Estimates, from a fitted model

Table. ML-estimated ΔH_f [eV/atom].
Eu5Sn3Mo3 = -0.42
manganese silver oxide (MnAg₂O₃) = -1.01
lithium nickel silicide (Li₁₆.₂₇Ni₀.₁₅Si₄) = -0.24
La-Ni compound LaNi = -0.27
SbTe = -0.12
NiB2 = -0.15
Hf2N2O = -2.47
LiH₂OF (Cmcm) = -1.90